Rough figures, taken from calculations and perturbed at random

sinoite (Si2N2O), substitutional C impurity at the N site; approximate HSE06 hybrid DFT; transition level above valence band (0/-1): 2.99 eV
o-HfO2 (Pca2_1), pair made of an O vacancy defect and a substitutional N impurity at the O site; approximate HSE06 hybrid DFT (remark: a level of N_O–v_O may be missing); binding energy (positive if they attract) (between neutral defects): 2.04 eV
h-BN, pair made of a N vacancy defect and a B antisite on the N site; approximate HSE06 hybrid DFT; binding energy (positive if they attract) (Fermi level at mid-gap): 1.35 eV
diamond cubic Si (Fd-3m), pair made of an O interstitial defect and a N interstitial defect; approximate HSE06 hybrid DFT; binding energy (positive if they attract) (N_i(-1) + O_i(0) → N_i–O_i(-1)): 1.5 eV
La2O3 (P-3m1), In hopping between interstitial positions, hexagonal, q=+3; approximate r2SCAN meta-GGA (remark: The lowest form's or the saddle's largest moves, in the smaller cell and then in HSE06, add up to over 0.8 Å, so HSE06's value is less sure); migration barrier (within the (0 0 1) plane): 1.53 eV
Ge (Fd-3m), P migration by the interstitial mechanism, diamond-cubic, charge +1; approximate HSE06 hybrid DFT; migration barrier (in all three dimensions): 0.28 eV
tetragonal SrTiO3 (I4/mcm), pair made of an O vacancy defect and a substitutional F impurity at the O site; approximate HSE06 hybrid DFT (remark: sensitive to the host's soft mode; the perfect host can distort, which the reference lacks); binding energy (positive if they attract) (Fermi level at the conduction band's bottom): -0.21 eV
GaP (F-43m), Hf hopping between interstitial positions, zinc-blende, q=+4; approximate r2SCAN meta-GGA; migration barrier (in all three dimensions): 2.25 eV